Surrogate-model predictions

We ran ML-estimated r²SCAN+rVV10 on tetragonal manganese(II) fluoride (101) with an orthorhombic barium zinc fluoride (110) overlayer and found that its work of separation is 0.75 J m-2.
We ran ML-estimated r²SCAN+rVV10 on spinel magnesium orthogermanate (111) with a fcc silver (110) overlayer (remark: this method failed a lab check: work of separation) and found that its work of separation is 1.3 J m-2.
When fcc silver (100) with a C15 YRh2 (110) overlayer is calculated with ML-estimated r²SCAN+rVV10, the work of separation is 2.47 J m-2.
When tetragonal yttrium tetraboride (110) with a hexagonal titanium (0001) overlayer is calculated with ML-estimated r²SCAN+rVV10, the work of separation is 4.54 J m-2.
When Fm-3m AcH2(111) on Fm-3m Ag(100) is calculated with ML-estimated r²SCAN+rVV10, the work of separation is 1.6 J m-2.
We ran ML-estimated r²SCAN+rVV10 on R32 Ni3Se2(10-11) on P42/mnm CrO2(110) and found that its work of separation is 1 J m-2.
We ran ML-estimated r²SCAN+rVV10 on Pnma Ni2Ge(001) on P21/m HfSe3(10-1) (remark: this method failed a lab check: work of separation) and found that its work of separation is 2 J m-2.
When nickel monoaluminide (110) on a ruthenium diboride-type osmium diboride (210) substrate is calculated with ML-estimated r²SCAN+rVV10 (remark: this method has passed no lab check, and failed one on pairs that react), the work of separation is 3.18 J m-2.
When cubic ScPtSb (100) with a cubic rubidium chloride (100) overlayer is calculated with ML-estimated r²SCAN+rVV10, the work of separation is 0.53 J m-2.
We ran ML-estimated r²SCAN+rVV10 on A15 Nb3Au (100) with a bcc sodium (110) overlayer and found that its work of separation is 1.47 J m-2.
We ran ML-estimated r²SCAN+rVV10 on α-Mg3Sb2 (10-11) with a monoclinic cobalt monogermanide (110) overlayer (remark: this method failed a lab check: work of separation) and found that its work of separation is 1.61 J m-2.
When anti-ThCr2Si2-type La2BiO2 (103) with a hexagonal samarium (0001) overlayer is calculated with ML-estimated r²SCAN+rVV10, the work of separation is 1.8 J m-2.